compound, symmetry, system, theory, remark, result
tetragonal ordered CdTe0.25S0.75, I-42m, -, "ML-r²SCAN, averaged at 300 K, over all directions", -, mean hole mass 0.79 mₑ
BaSnSi2O6, Cmcm, "(110) surface, from the bulk band edges", ML-HSE06 hybrid DFT, -, ionization potential 6.36 eV
Zn(0001) coating on rock salt-structured ZrN(001), -, -, ML-r²SCAN+rVV10, this method failed a lab check, work of separation 1.61 J/m²
orthorhombic GaNb2Ta(011) surface, Cmmm, -, ML-r2SCAN meta-GGA, -, surface energy 2.28 J/m²
tetragonal Ca8Al2SiMo2O17(103) surface, P-4, from the bulk band edges, ML-HSE06 hybrid DFT, -, ionization potential 3.84 eV
monoclinic Mo2Sr3O9, Cm, -, ML-HSE06 hybrid DFT, -, predicted band gap 3.77 eV
amorphous Si77Ba12Y11 oxynitride with 50% N, -, -, ML-r2SCAN meta-GGA, a learned potential made the glass, static dielectric constant 9.4
orthorhombic RhFeB, Cmcm, -, ML-r2SCAN meta-GGA, -, predicted band gap 0.00 eV
hexagonal Ag5La3(11-21) surface, P-62m, -, ML-r2SCAN meta-GGA, -, adsorption energy of S by r2SCAN -3.36 eV
Co(0001) contact to 1L-Bi2Te3, -, -, ML-r²SCAN+rVV10 with HSE06 band edges, this method failed a lab check, electron barrier -0.82 eV
orthorhombic TlSm4S2, Cmcm, -, "ML-r²SCAN, quasi-harmonic to first order", -, mean linear thermal expansion at 300 K by r2SCAN 11.2 10⁻⁶/K
CaW4O12, Im-3m, (211) surface, ML-RPBE, -, adsorption energy of OOH by RPBE 2.96 eV
monoclinic Sc5O(11-1) surface, C2/c, -, ML-r2SCAN meta-GGA, -, work function 3.20 eV
orthorhombic SnAc2S4(102) surface, Pnma, from the bulk band edges, ML-r2SCAN meta-GGA, -, ionization potential 5.07 eV
Pbca PdSe2(001) on P3221 SiO2(10-10), -, -, ML-r²SCAN+rVV10 with HSE06 band edges, -, valence offset (film less substrate) 3.85 eV
In0.75Ga0.25As0.5625P0.4375/In0.25Ga0.75As0.75P0.25 on GaAs(001), -, -, ML-HSE06 with spin–orbit coupling, this method failed a lab check, hole barrier from the first layer into the second 0.05 eV
AgMg(110) on ZnO(11−20) (wurtzite structure), -, -, ML-r²SCAN+rVV10 with HSE06 band edges, -, electron barrier -0.05 eV
monoclinic PaRb2Cl7, C2/c, -, ML-r2SCAN meta-GGA, -, electronic permittivity 3.04
CaMgAl4Se2S6, P1, -, ML-HSE06 hybrid DFT, -, electronic permittivity 4.26
tetragonal ordered Ba0.75Ca0.25Al2(110) surface, I4/mcm, -, ML-r2SCAN meta-GGA, -, surface energy 0.70 J/m²
film of crystalline W3Ru on ZrO2, -, -, ML-r2SCAN meta-GGA, a learned potential made the glass, unrelaxed work of separation 3.07 J/m²
amorphous Zn87Zr13 oxide, -, -, ML-r²SCAN+rVV10, a learned potential made the glass, formation energy -1.90 eV/atom
glassy SiCaTiOx (Si:Ca:Ti = 64:19:17), -, -, ML-r²SCAN+rVV10, a learned potential made the glass, formation energy -3.11 eV/atom
hexagonal Ga3PdTa2, P6_3/mmc, -, ML-r2SCAN meta-GGA, -, plasma frequency 3.18 eV